# Estimates from a network trained on simulations for known or invented materials (not simulated directly)

Calculations on LiAl₂Cr₃Se₈ (lithium aluminum chromium selenide) (#15) with ML-r²SCAN and PBEsol+U yield a refractive index n of 3.3.
With ML-HSE06, we obtain for In₄TeO₅ (#59) a refractive index n of 2.3.
Calculations on potassium monoferrite (#166) with ML-r²SCAN+U and HSE06 yield a refractive index n of 2.0.
Calculations on KZn(NO2)3 (R3) with ML-HSE06 yield a refractive index n of 1.59.
Calculations on Rb₂GeO₃ (#12) with ML-r²SCAN and r²SCAN+rVV10 yield a refractive index n of 1.62.
Calculations on KPr(SeO₄)₂ (#14) with ML-HSE06 yield a refractive index n of 1.65.
Calculations on Ni₉Se₄O₂F₆ (#38) with ML-HSE06 yield a refractive index n of 2.3.
With ML-r2SCAN, we obtain for K₃YV₂O₈ (potassium yttrium vanadium oxide) (#164) a refractive index n of 1.8.